Surrogate-model predictions

Calculations on Cmcm Pd3S(111)/P4_2/ncm AuBr(001) with surrogate r2SCAN+rVV10 (remark: this method failed a lab check: work of separation) yield a work of separation of 0.65 J/m².
Calculations on P6/mmm TaB2(10-11)/P6_3/mmc Ta2GaC(0001) with surrogate r2SCAN+rVV10 yield a work of separation of 4.77 J/m².
Calculations on I-42d MgSiAs2(101)/Pca2_1 PtGeSe(010) with surrogate r2SCAN+rVV10 yield a work of separation of 0.76 J/m².
With surrogate r2SCAN+rVV10, we obtain for Fm-3m Ni(100)/I-42d CuInTe2(001) (remark: this method failed a lab check: work of separation) a work of separation of 2.26 J/m².